These calculated values have been blurred a little, so none is exact

We ran approximate HSE06 on a complex of La at a site normally held by Hf and a vacancy on the O sublattice at nearest-neighbour separation in monoclinic HfO2 (remark: at or just beyond a band edge in HSE06) and found that its energy of the -2/-3 transition below the conduction band bottom is 0.08 eV.